# Predictions of a model fitted to DFT (not first-principles results)

Task: estimate the ML-r²SCAN result for InZn₂Lu₃ (R3̄).
Answer: estimated E_gap 0.00 eV

Task: estimate the ML-r²SCAN+rVV10 result for Sn₂K₃CsCl₈ (P1).
Answer: estimated E_gap 3.52 eV

Q: What does ML-r²SCAN give for RhInBa₂N₂ (Pmmm)?
A: The estimated E_gap is 0.00 eV.

Task: estimate the ML-r²SCAN result for lanthanum trihydroxide (P6₃/m).
Answer: estimated E_gap 4.24 eV